Estimates for ideal, clean interfaces

estimated r2SCAN+rVV10 gives I-4 Zr3Te(110) on top of P4/nmm BiOBr(001) (remark: this method failed a lab check: work of separation) a work of separation of 1.48 J/m².

estimated r2SCAN+rVV10 gives Im-3m Li(110) on I4/mmm K2HgO2(110) (remark: this method failed a lab check: work of separation) a work of separation of 2.24 J/m².

estimated r2SCAN+rVV10 gives Pbcn W2C(010) on top of P6/mmm YSi2(10-11) a work of separation of 3.59 J/m².

estimated r2SCAN+rVV10 predicts that F-43m LuNiSb(110) on top of F-43m InAs(110) has a work of separation of 1.95 J/m².

estimated r2SCAN+rVV10 gives Ti(0001) on top of ruthenium diboride-structured OsB2(110) (remark: this method has passed no lab check, and failed one on pairs that react) a work of separation of 5.48 J/m².

estimated r2SCAN+rVV10 predicts that I4/mmm Mn2Au(001) on I4/mmm Rb2CaH4(001) (remark: this method failed a lab check: work of separation) has a work of separation of 0.57 J/m².

estimated r2SCAN+rVV10 gives Fm-3m Ni(100) on top of F-43m BN(110) (remark: this method failed a lab check: work of separation) a work of separation of 2.5 J/m².

estimated r2SCAN+rVV10 gives P63/mmc Co(0001) on Fd-3m YPt2(111) a work of separation of 3.32 J/m².

estimated r2SCAN+rVV10 predicts that Pm-3m AuZn(100) on top of Fm-3m Co2FeAl(110) has a work of separation of 3.07 J/m².

estimated r2SCAN+rVV10 gives Fd-3m LaMg2(100) on P3m1 CuScS2(11-20) (remark: this method failed a lab check: work of separation) a work of separation of 1.82 J/m².

estimated r2SCAN+rVV10 gives Fm-3m Ag(100) on Fd-3m Ca2Ta2O7(110) (remark: this method failed a lab check: work of separation) a work of separation of 0.51 J/m².

estimated r2SCAN+rVV10 gives C2/m Pt3Si(110) on top of P-3m1 Ti2O(01-11) a work of separation of 4.07 J/m².

estimated r2SCAN+rVV10 gives P6/mmm BaAg5(10-10) on top of Fm-3m VN(100) a work of separation of 1.2 J/m².

estimated r2SCAN+rVV10 predicts that I4/mcm CuAl2(110) on top of Cmcm YGe(010) has a work of separation of 2.24 J/m².

estimated r2SCAN+rVV10 predicts that R-3m Ti8C5(0001) on top of P21/m MoTe2(001) has a work of separation of 2.34 J/m².

estimated r2SCAN+rVV10 predicts that Fm-3m LaSb(100) on Fd-3m ZrMo2(111) has a work of separation of 2.44 J/m².